Within ML-r2SCAN+rVV10, the BiTa2S4 (0001) surface (R32) is found to have a surface energy γ of 0.32 J/m².